Answer: the room-temperature ML-estimated Debye temperature θ_D of Co2 Cu1 Se4 is 240 K.